Estimates, from a fitted model

# ML-estimated volume modulus [gigapascals]; ML-estimated thermal conductivity κ [W/m·K]; ML-estimated atomic volume [Å³]; ML-estimated shear modulus [GPa]; ML-estimated Debye temperature [K]
La0.43Ca0.57B6: 174 35.9 9.8 150 907
tantalum chromium nickel sulfide (TaCrNiS5): 51 2.83 17.6 35 298
Fe4BiLiSr2O10: 120 2.58 12.3 55 407
Zr0.97Sc0.03 intermetallic: 91 18.2 23 36 280
BaH2S2 (No. 164): 19.9 2.63 22 10 198
Sc2Sn2S7: 41.6 1.62 22 25 282
titanium hafnium magnesium carbide (TiHfMgC): 112 27.6 16.2 70 394
B2Nb0.2Mo0.8: 279 46.8 8.7 200 752
palladium nitride (PdN2): 127 60 10.3 76 421
CaNi1.89S0.08As2: 85 24.9 16.6 41 315
lanthanum tin iodide (La2SnI): 45.5 10.7 34 21 173
Al2MgSe4: 44.3 2.54 24 23 265
lutetium hafnium scandium oxide (Lu3Hf2Sc3O13): 171 2.42 12.3 90 459
Fe3Nd3Br10O31: 46.7 1.86 15.3 20 272
Ce2CaS2F4: 91 2.04 17.0 44 359
Ag5Al2Nd2IO12: 115 1.00 13.6 40 316
Bi3SeI (No. 160): 34.6 0.52 34 14 132
Al0.4Ga0.6PO4 (No. 20): 21.6 3.51 13.7 25 398
HfPt2Rh: 247 34.4 15.5 120 336
MgGeSb2: 49.0 6.5 30 20 233
ScOCl: 42.5 8.3 17.9 28 358
manganese silver sulfide (MnAgS3): 56 1.07 19.2 22 247
ytterbium gold carbide (YbAu3C3): 92 10.3 16.0 31 188
strontium platinum oxide (Sr2Pt3O8): 123 6.5 14.0 43 321